Properties predicted by machine learning (not simulated directly).

Calculations on a C-for-N substitution in orthorhombic Zn2GaO2N [Cmc2_1] with ML-HSE (remark: further charges may be stable) yield an E(+1/0) - E_VBM of 0.72 eV.
Calculations on a Ti-for-Zn substitution in monoclinic Sr3Ca2Zn2GeP5 [C2/m] with ML-r2SCAN with HSE06 band edges (remark: further charges may be stable) yield an E(+1/0) - E_VBM of 0.43 eV.
Calculations on an O monovacancy in rhombohedral Ba6YRh(BO3)6 [R-3] with ML-DD-RSH-CAM (remark: further charges may be stable) yield an E(+1/0) - E_VBM of 4.79 eV.
Calculations on a Mn-for-Si substitution in monoclinic silicon disulfide [P2_1/c] with ML-HSE (remark: further charges may be stable) yield an E(+1/0) - E_VBM of 0.26 eV.